Li3Zn2Be8B3O16 (space group P-4)
functional: ML-r2SCAN
optical dielectric constant calculated with r2SCAN: 3.03

ordered AuGaSe1.5S0.5 (space group C2)
functional: ML-HSE06
ε_∞: 7.18

Sr2Ti6O13 (space group C2/m)
functional: ML-r²SCAN+U and HSE06
ε_∞: 5.65

Mg3Ge3V2O12 (space group C2/m)
functional: ML-HSE06, on the structure from r²SCAN+U
ε_∞: 3.42

Pb2Ti3O8 (space group C2/m)
functional: ML-r2SCAN
optical dielectric constant calculated with r2SCAN: 5.71

Ba3TaP3O (space group Pnma)
functional: ML-r2SCAN
optical dielectric constant calculated with r2SCAN: 6.41

BiCu2SbS4 (space group Pmc21)
functional: ML-r2SCAN
optical dielectric constant calculated with r2SCAN: 12.4

YBO2Se (space group Cmc21)
functional: ML-HSE06
ε_∞: 3.85